Estimates, from a fitted model

Columns: ML-estimated band gap [eV]; ML-estimated ion-clamped dielectric constant; ML-estimated Debye temperature [kelvins]; ML-estimated highest zone-center phonon frequency [cm⁻¹]
Ca3Ge0.08Sn0.92Te4 1.41 11 220 174
Sr2SiTe2S2 2.11 5.8 210 503
cubic Rb2.7K0.3BiS3 [#198] 2.18 4.1 150 297
BaDyMnCr3F16 3.82 2.4 350 658
La3Ti2Ga3O13 3.43 4.3 450 811
LiY(SeO3)2 5.11 3.3 330 870
RbPdBr0.9I2.1 1.35 5.2 120 232
Ba0.9Sr0.1Al2Si3N4O4 5.04 3.2 560 1149